{"compound": "monoclinic MoFeO4F", "space_group": "C2/m", "method": "ML-r2SCAN meta-GGA", "vibrational free energy at 600 K [meV atom⁻¹]": -54}
{"compound": "triclinic Na5P3O10·6H2O", "space_group": "P-1", "system": "substitutional nitrogen impurity at the phosphorus site", "method": "ML-r²SCAN with HSE06 band edges", "remark": "further charges may be stable", "(+/0) CTL below the CBM [eV]": 4.71}
{"compound": "TeHfAg2", "space_group": "Fm-3m", "method": "ML-r2SCAN meta-GGA", "reflectivity at 650 nm [%]": 47.7}
{"compound": "P6/mmm NbB2(10-11) on P63/mmc InGaO3(0001)", "method": "ML-r²SCAN+rVV10 with HSE06 band edges", "remark": "this method failed a lab check", "barrier height ΦBp [eV]": 3.37}